Machine-learning estimates for possibly hypothetical materials

CaPt2SnGa (#129) / ML-DFT (r2SCAN) / E_coh (SOC): 4.5 eV atom⁻¹